Estimates from a network trained on simulations for possibly hypothetical materials:

Calculations on monoclinic Ag2 As12 Co3 Pd4 [No. 12] with ML-r2SCAN meta-GGA yield a plasma frequency ωp of 2.84 eV. Calculations on a nitrogen dopant on an antimony site in tetragonal Ga1 Pt2 Sb1 Zr2 [No. 122] with ML-HSE06 hybrid DFT (remark: further charges may be stable) yield a trap level Et − Ev (0/1−) of 0.62 eV. With ML-r2SCAN meta-GGA, we obtain for tetragonal Al1 Ga2 La1 Zn1 [No. 119] an estimated energy band gap of 0.00 eV. Calculations on the (012) surface of Ca6TcAg5Ru [Pmm2] with ML-r2SCAN meta-GGA yield a surface energy of 0.72 J/m². Calculations on rhombohedral Ag7 Au4 Ba36 In16 [No. 146] with ML-r2SCAN meta-GGA yield a shear elastic modulus of 9.6 GPa. With ML-r2SCAN with HSE06 band edges, we obtain for ErZn12 in contact with CdTe(001) (remark: this method failed a lab check; 4f levels left out) a ΦBn of 0.25 eV. Calculations on monoclinic Na4 Se6 Si2 Sn1 [No. 5] with ML-r2SCAN meta-GGA yield an electronic contribution to the dielectric constant from r2SCAN of 5.80. With ML-r2SCAN meta-GGA, we obtain for trigonal H6 Na1 Ru1 Tl2 [No. 164] an effective hole mass of 3.3 m0. Calculations on ZnBi2F11 [P42/n] with ML-r2SCAN meta-GGA yield an estimated energy band gap of 0.00 eV. With ML-r2SCAN meta-GGA, we obtain for tetragonal Mg3 N1 O3 Ti1 [No. 123] a bulk modulus of 194 GPa. Calculations on a single Hf ↔ Co site swap in hexagonal Co12 Hf2 P7 [No. 174] (charge: 0) with ML-r2SCAN meta-GGA yield a formation energy of a close antisite pair of 2.40 eV. With ML-HSE06 on a learned potential's paths, we obtain for S migration by the interstitial mechanism in Ca3HfZrSe2S7 [Fmm2] (path: the easiest) a barrier height for migration of 0.72 eV. Calculations on amorphous Ta0.52Si0.48Ox with ML-r2SCAN with HSE06's shift (remark: a learned potential made the glass; this method failed a lab check) yield an estimated Tauc bandgap Eg of 5.07 eV. With ML-r2SCAN with HSE06's shift, we obtain for amorphous Hf0.56Zr0.32Ti0.09Al0.03Ox (remark: a learned potential made the glass; this method failed a lab check) an estimated Tauc bandgap Eg of 4.50 eV. With ML-r2SCAN with HSE06 band edges, we obtain for YSb in contact with Si(111) (remark: this method failed a lab check) a ΦBn of 0.39 eV. Calculations on amorphous S0.62Ge0.27Sb0.11 with an ML model of a learned potential yield a mass density of 3.12 g/cc.